Output of a DFT surrogate for known or invented materials (not first-principles results)

- As$_{3}$PSr$_{6}$ (P2$_{1}$/c), temperature: 300: ML-r²SCAN direction-averaged phonon thermal conductivity of the isotopically pure crystal at room temperature from the Boltzmann transport equation with r2SCAN 0.96 W m-1 K-1
- HInO$_{2}$ (Pmn2$_{1}$): ML-r²SCAN direction-averaged phonon thermal conductivity of the isotopically pure crystal at room temperature from the Boltzmann transport equation with r2SCAN 18.4 W m-1 K-1
- FNaO$_{4}$PTa (P$\bar{1}$), evaluated at temperature T = 300 K: ML-r²SCAN+U lattice contribution to thermal conductivity in the isotopically pure limit 1.80 W m-1 K-1
- NaBF4 (Cmcm), at 300 K: ML-r²SCAN lattice contribution to thermal conductivity in the isotopically pure limit 1.69 W m-1 K-1